These calculated values have been blurred a little, so none is exact

Migration of the gold interstitial in monoclinic hafnium(IV) oxide [#14] (1- charge state) was studied in approximate DFT (r2SCAN) (remark: The r2SCAN search in 96 sites also met a path whose top is at only about 1.6 eV), where its energy barrier for migration within the (1 0 0) plane equals 2.14 eV.